ML estimates for real and hypothetical materials (not first-principles results):

Na2Au2ZrS4 (space group F-43m) was studied in ML-r2SCAN, where its predicted minimum direct energy gap equals 1.7 eV.